{"compound": "Mg2BeTl2SnTe6", "space_group": "Cm", "method": "ML-HSE06", "electronic dielectric constant": 8.3}